Estimates for ideal, clean interfaces

I-42d AgAlS2(101) on Immm RbO(001)
functional: estimated r2SCAN+rVV10
ideal work of separation: 0.4 J m⁻²

P-6m2 WC(10-11) on P63/mmc TiSe(10-10)
functional: estimated r2SCAN+rVV10
ideal work of separation: 2.7 J m⁻²

P4mm BaTiO3 (210) with a Fm-3m BaF2 (110) overlayer
functional: estimated r2SCAN+rVV10
ideal work of separation: 1 J m⁻²

P-31m BaSb2O6 (11-20) with a R-3m RbLaS2 (10-14) overlayer
functional: estimated r2SCAN+rVV10
ideal work of separation: 0.7 J m⁻²

P42/mnm GeO2 (100) with a Pa-3 PdAs2 (110) overlayer
functional: estimated r2SCAN+rVV10
remark: this method failed a lab check: work of separation
ideal work of separation: 0.5 J m⁻²

I4/mmm Y2BiO2 (101) with a Cmcm YGe3 (001) overlayer
functional: estimated r2SCAN+rVV10
ideal work of separation: 1.1 J m⁻²

Fm-3m LiBr (110) with a Fm-3m BaF2 (110) overlayer
functional: estimated r2SCAN+rVV10
ideal work of separation: 0.6 J m⁻²

Pt (111)/calcium hexaboride-structured LaB6 (111) interface
functional: estimated r2SCAN+rVV10
remark: this method has passed no lab check, and failed one on pairs that react
ideal work of separation: 3.3 J m⁻²

Fm-3m Na2Te (110) with a Pm-3m NdHg (110) overlayer
functional: estimated r2SCAN+rVV10
remark: this method failed a lab check: work of separation
ideal work of separation: 0.9 J m⁻²

P63/mmc Ru2B3 (10-12) with a P63/mmc Zr (0001) overlayer
functional: estimated r2SCAN+rVV10
ideal work of separation: 5.2 J m⁻²

Fm-3m LiI (110) with an Ia-3 Dy2O3 (110) overlayer
functional: estimated r2SCAN+rVV10
ideal work of separation: 0.7 J m⁻²

C2/c Nb2O5 (100) with a P6/mmm YCu5 (0001) overlayer
functional: estimated r2SCAN+rVV10
remark: this method failed a lab check: work of separation
ideal work of separation: 1.6 J m⁻²

R-3c InBO3 (10-14) with a Pmn21 Cu2HgSiS4 (010) overlayer
functional: estimated r2SCAN+rVV10
ideal work of separation: 0.4 J m⁻²

P-3m1 SiTe2 (0001) with a Cmce Ga (100) overlayer
functional: estimated r2SCAN+rVV10
ideal work of separation: 0.6 J m⁻²

Li (110)/C49-structured ZrSi2 (001) interface
functional: estimated r2SCAN+rVV10
remark: this method has passed no lab check, and failed one on pairs that react
ideal work of separation: 1.9 J m⁻²

Fm-3m CsF (100) with a P-3m1 MgI2 (0001) overlayer
functional: estimated r2SCAN+rVV10
ideal work of separation: 0.2 J m⁻²

Au (001)/rock salt-structured ZrC (001) interface
functional: estimated r2SCAN+rVV10
remark: this method has passed no lab check, and failed one on pairs that react
ideal work of separation: 2.1 J m⁻²

C2/c Bi2Se3O10 (100) with a Fd-3m ZrW2 (110) overlayer
functional: estimated r2SCAN+rVV10
remark: this method failed a lab check: work of separation
ideal work of separation: 4.7 J m⁻²

R-3c Al2O3 (0001) with a P-3m1 CaZn2As2 (0001) overlayer
functional: estimated r2SCAN+rVV10
ideal work of separation: 1 J m⁻²

Cmcm ZrSi2(010) on I4/mcm Hf2Si(101)
functional: estimated r2SCAN+rVV10
ideal work of separation: 3.6 J m⁻²

Fm-3m TbN (100) with a P63/mmc NiSb (0001) overlayer
functional: estimated r2SCAN+rVV10
remark: this method failed a lab check: work of separation
ideal work of separation: 2.3 J m⁻²

Ru (0001)/CrB-structured VB (101) interface
functional: estimated r2SCAN+rVV10
remark: this method has passed no lab check, and failed one on pairs that react
ideal work of separation: 4.8 J m⁻²

CuAu (101)/ZrO2 (−111) (baddeleyite type) interface
functional: estimated r2SCAN+rVV10
remark: this method failed a lab check: a work of adhesion's change between two substrates
ideal work of separation: 0.9 J m⁻²

P42/nmc ZrO2 (001) with a Pm-3m Cu3Au (100) overlayer
functional: estimated r2SCAN+rVV10
remark: this method failed a lab check: work of separation
ideal work of separation: 1.2 J m⁻²